Estimated by a model fitted to DFT

tetragonal OsAl$_2$(001) covered by cubic ZrO$_2$(111)
functional: estimated r²SCAN+rVV10
separation work: 1.87 J m-2